| compound | space group | method | ion-clamped dielectric constant |
|---|---|---|---|
| trigonal Rb$_2$Sr$_3$Tl$_3$F$_{13}$ | P3m1 | ML-HSE06 | 2.4 |
| monoclinic CuCrZrS$_4$ | Pm | ML-HSE06 | 9 |